# Approximate values from a learned model for materials that may not exist (not calculations)

ML-HSE06 run on CaMg₃Sn₄O₁₂ (Im3̄, cubic) finished: predicted SOC-corrected minimum direct gap = 3.97 eV
ML-HSE06 run on MgBeSi2As4 (I-4) finished: predicted SOC-corrected minimum direct gap = 1.69 eV
ML-HSE06 run on Fr2NaAuCl6 (I4/mmm) finished: predicted SOC-corrected minimum direct gap = 2.38 eV
ML-HSE06 run on K₂UNp₂S₆ (C2/m, monoclinic) finished: predicted SOC-corrected minimum direct gap = 1.82 eV
ML-HSE06 run on SrLaNaTe₂S (Cmcm, orthorhombic) finished: predicted SOC-corrected minimum direct gap = 2.16 eV
ML-r²SCAN+rVV10 run on K₄SnTe₂S₂ (Pnma, orthorhombic) finished: predicted SOC-corrected minimum direct gap = 2.06 eV
ML-r2SCAN run on Pb₃TeS₄I₂ (R3̄m, rhombohedral) finished: predicted SOC-corrected minimum direct gap = 1.20 eV
ML-r²SCAN+rVV10 run on BaCd(CN2)I2 (Cm) finished: predicted SOC-corrected minimum direct gap = 3.56 eV
ML-HSE06 run on SrCdBr₄ (C2/m, monoclinic) finished: predicted SOC-corrected minimum direct gap = 4.13 eV
ML-HSE06 run on SrZnPd₂F₈ (P1̄, triclinic) finished: predicted SOC-corrected minimum direct gap = 3.13 eV
ML-HSE06 run on Ag3SeF (C2/m) finished: predicted SOC-corrected minimum direct gap = 0.65 eV
ML-GW (G₀W₀@r²SCAN) run on KCd₂GaTe₄ (I4̄2m, tetragonal) finished: predicted SOC-corrected minimum direct gap = 1.88 eV
ML-r²SCAN+rVV10 run on NaScGe2Cl8 (P-1) finished: predicted SOC-corrected minimum direct gap = 3.28 eV
ML-HSE06 run on C₁₂H₁₈O₂ (P1̄, triclinic) finished: predicted SOC-corrected minimum direct gap = 4.47 eV
ML-HSE06 run on Sr₃BeO₄ (R3̄c, rhombohedral) finished: predicted SOC-corrected minimum direct gap = 4.97 eV
ML-r2SCAN run on AgCoPO₄ (Fd3̄m, cubic) finished: predicted SOC-corrected minimum direct gap = 1.77 eV